Properties predicted by machine learning (not simulated directly).

ML-r²SCAN, quasi-harmonic to first order run on MgPt₂Au in P4/mmm, no. 123 finished: r²SCAN orientation-averaged coefficient of linear thermal expansion at room temperature = 12 ppm/°C
ML-r²SCAN, quasi-harmonic to first order run on RuNi in R3̄m, no. 166 finished: r²SCAN orientation-averaged coefficient of linear thermal expansion at room temperature = 10 ppm/°C
ML-r²SCAN, quasi-harmonic to first order run on Nd₆Mg₂₃AlPd₈ in P4mm, no. 99 finished: r²SCAN orientation-averaged coefficient of linear thermal expansion at room temperature = 15 ppm/°C
ML-r²SCAN, quasi-harmonic to first order run on CaMg3C3N in Fm-3m finished: r²SCAN orientation-averaged coefficient of linear thermal expansion at room temperature = 11 ppm/°C
ML-r²SCAN run on PdC₂ in Pa3̄, no. 205 finished: mean linear CTE at room temperature = 10 ppm/°C
ML-r²SCAN, quasi-harmonic to first order run on SnCdO3 in Immm finished: r²SCAN orientation-averaged coefficient of linear thermal expansion at room temperature = 7 ppm/°C
ML-r²SCAN run on GdMn₇AlZn₂₁ in Pm3̄m, no. 221 finished: mean linear CTE at room temperature = 18 ppm/°C
ML-r²SCAN run on Bi₁₂NbO₂₀ in I23, no. 197 finished: mean linear CTE at room temperature = 15 ppm/°C
ML-r²SCAN run on Ti₃ZnB₄ in P6̄m2, no. 187 finished: mean linear CTE at room temperature = 7 ppm/°C
ML-r²SCAN, quasi-harmonic to first order run on Hf3As in C2/c finished: r²SCAN orientation-averaged coefficient of linear thermal expansion at room temperature = 8 ppm/°C
ML-r²SCAN+rVV10 run on AlInTeAs₂ in Pc, no. 7 finished: mean linear CTE at room temperature = 6 ppm/°C
ML-r²SCAN run on MgZn7O8 in Cm finished: mean linear CTE at room temperature = 4 ppm/°C